Calculated results with some random noise added

4H-SiC [P63mc], N on C's site next to S on C's site | approximate HSE06 | binding energy (positive if they attract) (N_C(+1) + S_C(+1) → N_C–S_C(+2)): -0.19 eV
HfZrO4 [Pc], W on Hf's site next to Y on Hf's site, an ordered alloy | approximate HSE06 (remark: some electrons of W_Hf–Y_Hf(-4) may be the host's own; some electrons of W_Hf(-3) may be the host's own) | binding energy (positive if they attract) (W_Hf(-3) + Y_Hf(-1) → W_Hf–Y_Hf(-4)): -0.07 eV
monoclinic ZrO₂ [#14], substitutional Ge impurity at the Zr site paired with a substitutional La impurity at the Zr site | approximate HSE06 (remark: the host may rearrange around Ge_Zr–La_Zr(+1)) | transition level above valence band (+1/0): 0.58 eV
2H-MoS₂ [#194], substitutional C impurity at the S site paired with a substitutional Re impurity at the Mo site | approximate HSE06 (remark: the donor level of Re_Mo is probably too deep) | binding energy (positive if they attract) (C_S(-1) + Re_Mo(0) → C_S–Re_Mo(-1)): 0.76 eV
diamond (C), substitutional S impurity paired with interstitial C | approximate HSE06 | transition level above valence band (+2/+1): 0.85 eV
cubic Y₂O₃, substitutional Zr impurity at the Y site paired with an Y vacancy defect | approximate HSE06 (remark: the host may rearrange around Zr_Y–v_Y(+2); the host may rearrange around v_Y(+1)) | binding energy (positive if they attract) (Zr_Y(+1) + v_Y(+1) → Zr_Y–v_Y(+2)): 0.28 eV
zircon-type ZrSiO₄, substitutional La impurity at the Zr site paired with an O vacancy defect | approximate HSE06 | binding energy (positive if they attract) (La_Zr(0) + v_O(+2) → La_Zr–v_O(+2)): 0.84 eV
gallium arsenide (GaAs), diffusion of interstitial vanadium, +2 charge state, unpaired electrons: 3 | approximate HSE06 | migration barrier (in all three dimensions): 1.61 eV
zinc-blende Si₀.₅Ge₀.₅, substitutional B impurity at the Ge site paired with a Si vacancy defect, ordered mixed crystal | approximate HSE06 | binding energy (positive if they attract) (B_Ge(-1) + v_Si(0) → B_Ge–v_Si(-1)): 0.01 eV
rhombohedral LaAlO₃ [#167], substitutional Mg impurity at the Al site paired with a substitutional N impurity at the O site | approximate HSE06 (remark: Mg_Al–N_O(+1) has rearranged away from the named sites; the host may rearrange around Mg_Al–N_O(+1)) | transition level above valence band (+2/+1): 1.43 eV
gallium antimonide (GaSb), diffusion of interstitial Na, +1 charge state | approximate HSE06 | migration barrier (in all three dimensions): 0.77 eV
hexagonal La₂O₃, substitutional F impurity at the O site paired with a substitutional Zr impurity at the La site | approximate HSE06 | binding energy (positive if they attract) (F_O(+1) + Zr_La(+1) → F_O–Zr_La(+2)): -0.11 eV
zinc oxide (ZnO), substitutional Ag impurity at the Zn site paired with a substitutional In impurity at the Zn site | approximate HSE06 | binding energy (positive if they attract) (Ag_Zn(0) + In_Zn(+1) → Ag_Zn–In_Zn(+1)): 0.09 eV
bixbyite In2O3 [Ia-3], Mo on In's site next to Sn on In's site | approximate HSE06 | binding energy (positive if they attract) (between neutral defects): -0.71 eV
α-Al₂O₃ [#167], substitutional Ga impurity at the Al site paired with interstitial H | approximate HSE06 (remark: some electrons of Ga_Al–H_i(-2) may be the host's own) | binding energy (positive if they attract) (Ga_Al(-1) + H_i(-1) → Ga_Al–H_i(-2)): 0.54 eV
HfO2 [P21/c], W migration by the interstitial mechanism, monoclinic, charge +2 | approximate r2SCAN (remark: The program warned of excitonic_instability at the lowest form or on the highest hop, so an electronic state may not be the lowest; At the highest saddle the closed shell isn't the lowest electronic state; If the spin changes on the way, to 2 unpaired electrons, the barrier in r2SCAN could be as low as 2.65 eV; If the spin changes on the way, to 2 unpaired electrons, the barrier in HSE06 could be as low as 2.78 eV) | migration barrier (along [1 0 1]): 2.93 eV